These calculated values have been blurred a little, so none is exact

When the 1NN complex of the Mg-on-Hf substitution with substitutional Si on the Hf site in monoclinic HfO2 is calculated with approximate HSE06 (remark: the host may rearrange around Mg_Hf–Si_Hf(0)), the transition level above valence band (0/-2) is 1.5 eV.
When a complex of Al at a Ga site and a Ga vacancy in InGaZnO4 (P2/m) (an ordered alloy) is calculated with approximate HSE06 (remark: the host may rearrange around Al_Ga–v_Ga(0); Al_Ga–v_Ga can rearrange into a lower defect; the host may rearrange around v_Ga(0); v_Ga can rearrange into a lower defect), the complex binding energy with E_F at mid-gap is 0.13 eV.
When the S_Ge-Si_Ge pair in germanium is calculated with approximate HSE06, the binding energy in the neutral charge state is 0.37 eV.
When a nearest-neighbor pair of a silicon vacancy and an oxygen vacancy in quartz (SiO2) (P3221) is calculated with approximate HSE06, the position of the 0/-1 level above the VBM is 3.67 eV.
When the Al_Si-Mg_Si complex in beta-Si3N4 (P63/m) is calculated with approximate HSE06 (remark: the host may rearrange around Al_Si–Mg_Si(+1)), the binding energy of the +1 complex is 0.12 eV.
When migration of interstitial Ni in Sc2O3 (Ia-3) (bixbyite, charge +2, unpaired electrons: 2) is calculated with approximate r2SCAN, the long-range migration barrier (in all three dimensions) is 1.66 eV.
When a complex of Si replacing a Ge atom and a vacant O site in hexagonal GeO2 is calculated with approximate HSE06 (remark: Si_Ge–v_O(+2) may not be converged), the Fermi-level-dependent binding energy at mid-gap is -0.57 eV.
When Mg at a Zr site beside Al substituting for Zr in m-ZrO2 is calculated with approximate HSE06 (remark: the host may rearrange around Al_Zr–Mg_Zr(+1); the host may rearrange around Al_Zr–Mg_Zr(0)), the +1/0 thermodynamic level (from VBM) is 0.49 eV.
When the Be_Ga-Ti_Ga complex in β-Ga2O3 is calculated with approximate HSE06 (remark: the host may rearrange around Be_Ga–Ti_Ga(+2)), the energy of the +2/+1 transition above the valence band top is 0.33 eV.
We ran approximate r2SCAN on P(i)^+5 in ZnO (P63mc) (wurtzite) (remark: r2SCAN's barrier changed by +0.45 eV from the smaller supercell to the larger, so it may not be converged in the cell's size; In r2SCAN another form that isn't compact lies up to 0.2 eV below the one that the barrier counts from) and found that its activation energy for migration (in all three dimensions) is 2.91 eV.
When As in place of one B atom next to As substituting for B in zinc-blende BAs is calculated with approximate HSE06, the binding energy (attraction positive) for As_B(+1) + As_B(+2) → As_B–As_B(+3) is -0.46 eV.
When substitutional C on the Ga site immediately neighbouring a vacancy on the N sublattice in wurtzite GaN is calculated with approximate HSE06 (remark: C_Ga–v_N can rearrange into a lower defect), the equilibrium binding energy at the conduction band's bottom is 2.08 eV.
We ran approximate HSE06 on the 1NN complex of a vacancy on the O sublattice with an empty O lattice site in hexagonal La2O3 and found that its thermodynamic charge transition level (-3/-4) from the valence band is 5.3 eV.
When a vacancy of La next to interstitial H in rhombohedral LaAlO3 is calculated with approximate HSE06 (remark: the host may rearrange around v_La–H_i(+1)), the pair binding energy (v_La(0) + H_i(+1) → v_La–H_i(+1)) is 1.98 eV.
We ran approximate HSE06 on Al on Si's site next to N on O's site in zircon, ZrSiO4 and found that its complex binding energy with E_F at the host's own trapped electron's level is -0.63 eV.
When one Be atom in place of a host Si atom as a nearest neighbour of Be substituting for Si in 4H-SiC (P63mc) is calculated with approximate HSE06 (remark: Be_Si–Be_Si(0) may not be converged; Be_Si–Be_Si can rearrange into a lower defect), the binding energy of the neutral pair is 0.34 eV.